# Neural-network predictions for real and hypothetical materials

Task: estimate the ML-r2SCAN+rVV10 result for glassy La₀.₇₈Hf₀.₁₃Al₀.₀₉Ox (remark: a learned potential made the glass).
Answer: formation energy per atom (E_form) -3.68 eV/atom

Q: What does ML-r2SCAN+rVV10 give for amorphous Ta30S70 (remark: a learned potential made the glass)?
A: The formation energy per atom (E_form) is -0.96 eV/atom.